- Zr2YN [P63/mmc]: ML-HSE06 predicted band gap 0.00 eV